Surrogate-model predictions for known or invented materials (not first-principles results)

[ML-r²SCAN] lanthanum lutetium oxide (No. 62), La/Lu site exchange, charge: 0: formation energy of a close antisite pair = 1.78 eV
[ML-r2SCAN+rVV10] monolayer MoTe2 on Td-WTe2: unrelaxed interfacial cleavage energy = 0.29 J/m2
[ML-r2SCAN+rVV10] BeSr₂SiF₂ (No. 194), (0001)-oriented surface: E_vac − E_VBM = 2.19 eV
[ML-r2SCAN+rVV10] BiSbSe3 (R3m), temperature: 300: r2SCAN-BTE orientationally averaged lattice thermal conductivity at 300 K in the isotopically pure limit = 1.40 W/(m·K)
[ML-r2SCAN+U+rVV10] CrGaAg₂F₈ (No. 155) (remark: without LO-TO splitting): top zone-centre optical mode = 594 cm⁻¹
[ML-r²SCAN] Sr₃Al on an a-ZrO₂ substrate (remark: a learned potential made the glass; this method failed a lab check): WF_eff = 3.53 eV
[ML-r2SCAN+rVV10] Na2USn2Se2S8 (C2/m): ΔHf = -0.85 eV/atom
[ML-r²SCAN] AlGaTc₂Si₂ (No. 99), temperature: 300: r2SCAN-BTE orientationally averaged lattice thermal conductivity at 300 K in the isotopically pure limit = 14.6 W/(m·K)
[ML-r2SCAN+rVV10 with HSE06 band edges] NbSe₂/monolayer WSe₂ contact (remark: this method failed a lab check): Schottky barrier Φn = 1.85 eV
[ML-r²SCAN] AgCu₅BaSb₂ (No. 123), (103)-oriented surface: work function Φ = 3.83 eV
[ML-r²SCAN] Ga₂HgLa (No. 63), (001)-oriented surface: work function Φ = 3.74 eV
[ML-r2SCAN with HSE06 band edges] H₁₈C₁₅N₃O (No. 2), Mo(C), in the growth environment that most promotes this defect (remark: further charges may be stable): ΔHf (EF = E_VBM + Eg/2) = 5.35 eV
[ML-r2SCAN+rVV10 with HSE06 band edges] Ti (101̄1)/monolayer MoTe₂ contact (remark: this method failed a lab check): Schottky barrier Φn = 0.67 eV
[ML-r²SCAN] BeNa₂Ge₂O₆ (No. 43), (331)-oriented surface, from the bulk band edges: E_vac − E_VBM = 7.08 eV
[ML-HSE06] B5As3S3 (Pmm2), Si on B's site (remark: further charges may be stable): (0/-1) level relative to the valence band maximum = 1.76 eV
[ML-r²SCAN] Mg₃GeO₅ (No. 129), (101)-oriented surface: E_vac − E_VBM = 6.13 eV
[ML-r²SCAN] CdZnMnTi (No. 160), neutral Va(Cd), Cd-rich: formation energy E_f = 0.94 eV
[ML-r²SCAN] Al₂Zn₃Pd₄ (No. 139), (107)-oriented surface: surface energy per unit area = 1.34 J/m2
[ML-r2SCAN+rVV10] orthorhombic Gd₃NbO₇ (111)/hexagonal CdS (112̄0) (remark: this method failed a lab check): work of separation W_sep = 0.96 J/m2
[ML-HSE06] BiSbTe₂S (No. 160): predicted VBM–CBM gap = 0.65 eV
[ML-r²SCAN] Co6RuGa5 (Cmmm), (132) surface: work function Φ = 4.81 eV
[ML-r²SCAN] Mg₃GeTi₂N₆ (No. 12): average electron effective mass = 0.58 m0
[ML-HSE06] suzukiite (VBaSi₂O₇): predicted VBM–CBM gap = 4.38 eV
[ML-rev-vdW-DF2] Sn₂As₅Se₁₂ (No. 46): predicted VBM–CBM gap = 0.00 eV
[ML-r2SCAN with hybrid band edges] a-Ho₀.₆Si₀.₄O₁.₇/monolayer MoS₂ stack (remark: a learned potential made the glass; this method failed a lab check; 4f levels left out): conduction band offset (insulator relative to the semiconductor) = 3.12 eV
[ML-r2SCAN+D3] amorphous S-Ga (19 at.% Ga, balance S) (remark: a learned potential made the glass): energy of formation per atom = -0.20 eV/atom
[ML-r²SCAN] Pt₃Zn/c-BN (001): areal energy density of the interface = 4.30 J/m2
[ML-r²SCAN] potassium tetrafluoroberyllate (No. 63), (111)-oriented surface: E_vac − E_VBM = 7.29 eV
[ML-r²SCAN] YZn₁₂/SiGe (110): areal energy density of the interface = 0.85 J/m2
[ML-r2SCAN+rVV10] Zr₄PTe₄ (No. 12), (201)-oriented surface: work function Φ = 4.40 eV
[ML-HSE06] WMg₂Ca₂S₃O₁₆ (No. 1): high-frequency relative permittivity = 2.70
[ML-r2SCAN, quasi-harmonic to first order] FeU5Sr6 (Immm): average linear CTE at 300 K (r2SCAN) = 15.6 ppm/K